Estimated by a model fitted to DFT

Within ML-predicted DFT-HSE06, W migration by the interstitial mechanism in SiC (F-43m) (3C, charge +4) is found to have a migration barrier of 2.88 eV.
Mn<sub>i</sub> migration in β-Ga<sub>2</sub>O<sub>3</sub> (net charge +4) was studied in ML-DFT-r2SCAN, where its migration barrier equals 1.19 eV.
Within ML-estimated DFT-r2SCAN, Lu migration by the vacancy mechanism in BN (F-43m) (zinc-blende, on B's site, paired with a vacancy of B, charge -3) is found to have a migration barrier of 3.81 eV.
The I–vacancy pair moving on the O sublattice in wurtzite ZnO (triply positive) was studied in ML-predicted DFT-r2SCAN, where its migration barrier equals 1.89 eV.
The N–vacancy pair moving on the O sublattice in monoclinic HfO<sub>2</sub> (singly negative) was studied in ML-predicted DFT-HSE06, where its migration barrier equals 3.14 eV.
Within ML-predicted DFT-HSE06, Ag<sub>i</sub> migration in monoclinic ZrO<sub>2</sub> (net charge 0) is found to have a migration barrier of 1.92 eV.
Within ML-predicted DFT-HSE06, Ba<sub>i</sub> migration in bixbyite Sc<sub>2</sub>O<sub>3</sub> (doubly positive) is found to have a migration barrier of 2.07 eV.
Cd<sub>i</sub> migration in diamond-cubic Si (doubly positive) was studied in ML-predicted DFT-r2SCAN, where its migration barrier equals 0.56 eV.
Mn migration by the interstitial mechanism in TiO2 (P42/mnm) (rutile, charge 0) was studied in estimated DFT-r2SCAN, where its migration barrier equals 0.79 eV.
The As–vacancy pair moving on the O sublattice in corundum Al<sub>2</sub>O<sub>3</sub> (singly positive) was studied in estimated DFT-r2SCAN, where its migration barrier equals 2.88 eV.
Within estimated DFT-r2SCAN, Sb<sub>i</sub> migration in zinc blende AlAs (singly positive) is found to have a migration barrier of 0.98 eV.
Within estimated DFT-HSE06, Cr<sub>i</sub> migration in zinc blende CdTe (singly positive) is found to have a migration barrier of 0.4 eV.